Surrogate-model predictions for real and hypothetical materials (not calculations).

ML-r2SCAN+rVV10 shifted to the HSE06 gap run on ordered K1.5Li0.5Te0.4S0.6 (space group C2/m) finished: long-wavelength index of refraction = 1.92
ML-r2SCAN+rVV10 shifted to the HSE06 gap run on K3Tb4GaTe3Se6 (space group Cm) finished: long-wavelength index of refraction = 2.46
ML-r2SCAN shifted to the HSE06 gap run on Ra2Hf8Se2O23 (space group C2/c) finished: long-wavelength index of refraction = 1.99
ML-r2SCAN shifted to the HSE06 gap run on MnGeO4 (space group P4_2/m) finished: long-wavelength index of refraction = 2.23
ML-r2SCAN shifted to the HSE06 gap with spin–orbit coupling run on tysonite LaF3 (space group P-3c1) finished: long-wavelength index of refraction = 1.61
ML-r2SCAN+U+rVV10 shifted to the HSE06 gap run on NiS2O6F2 (space group P-3) finished: long-wavelength index of refraction = 1.563
ML-r2SCAN shifted to the HSE06 gap run on Mg2Si2As3P (space group C2) finished: long-wavelength index of refraction = 2.91
ML-r2SCAN+U shifted to the HSE06 gap run on Cd3CoPtO6 (space group C2/c) finished: long-wavelength index of refraction = 2.30
ML-r2SCAN+rVV10 shifted to the HSE06 gap run on C12H12I2CuN2 (space group C2/c) finished: long-wavelength index of refraction = 1.91
ML-r2SCAN shifted to the HSE06 gap run on Rb2SeO4 (space group Pnma) finished: long-wavelength index of refraction = 1.597
ML-r2SCAN shifted to the HSE06 gap run on ordered Mg0.5Zn0.5SiAs2 (space group I-4) finished: long-wavelength index of refraction = 3.10
ML-r2SCAN shifted to the HSE06 gap with spin–orbit coupling run on CaVTeO6 (space group P-31c) finished: long-wavelength index of refraction = 1.99